Estimates for ideal, clean interfaces

Cmcm HfSi2(010) on Pm-3m YZn(100) by surrogate r²SCAN+rVV10 => work of separation 3.92 J/m²
tetragonal CaHCl(001)/orthorhombic Sr$_2$Ta$_2$O$_7$(010) by surrogate r²SCAN+rVV10 => work of separation 0.5 J/m²
Fm-3m NaF(100) on Fm-3m PbSe(100) by surrogate r²SCAN+rVV10 => work of separation 0.37 J/m²
cubic Al(111)/rhombohedral RbSmS$_2$(11-20) by surrogate r²SCAN+rVV10 (remark: this method failed a lab check: work of separation) => work of separation 0.84 J/m²